Pm-3m BaSnO3(100) on F-43m BAs(111)B
functional: ML-r2SCAN+rVV10
remark: this method failed a lab check
work per unit area to separate the interface into two free surfaces: 2.24 J m⁻²

cadmium indium selenide (CdIn₂Se₄) (Fd-3m)
functional: ML-r2SCAN+rVV10
isotope-pure κph at T = 300 K, averaged over directions (BTE, r2SCAN): 3.13 W/mK

tetragonal Mo₅Si₃(110)/orthorhombic Ta₃N₅(001) interface
functional: ML-r2SCAN+rVV10
remark: this method failed a lab check
work per unit area to separate the interface into two free surfaces: 2.95 J m⁻²

Li4ScOsO6 (C2), O vacancy
functional: ML-r2SCAN with HSE06 band edges
remark: further charges may be stable
E(0/-) - E_VBM: 2.60 eV

BaMnMg3O8 (R-3m)
functional: ML-r2SCAN+U
remark: without LO-TO splitting
ω_max(Γ): 764 1/cm

amorphous Al53La27Ta20 oxynitride with 14% N
functional: ML-r2SCAN with HSE06's shift
remark: a learned potential made the glass; this method failed a lab check
estimated Tauc gap energy ET: 4.41 eV

InₓGa₁₋ₓAs (x = 0.0625)–InₓGa₁₋ₓAs (x = 0.5625) heterointerface on Si₀.₅Ge₀.₅(001)
functional: ML-HSE06 + spin-orbit coupling
remark: this method failed a lab check
CBO (second layer relative to the first layer): -0.33 eV

Ti3N4 (P63/m), interstitial Ti
functional: ML-HSE06
remark: further charges may be stable
E(0/-) - E_VBM: 2.41 eV

CsNaLiBr3 (Cmcm)
functional: ML-r2SCAN+rVV10
effective hole mass: 2.93 m_0

amorphous Zr₀.₅₆Ni₀.₁₈W₀.₁₇Cu₀.₀₉
functional: ML-r²SCAN
remark: a learned potential made the glass
density: 8.84 g/cm3

amorphous Al62Sr28Si10 oxide
functional: ML-r²SCAN
remark: a learned potential made the glass
E_form: -3.18 eV/atom

hexagonal InGaO₃(11-20) on PbFCl-type LaSF(001)
functional: ML-r2SCAN+rVV10 with HSE06 band edges
VBO (film relative to the substrate): -1.08 eV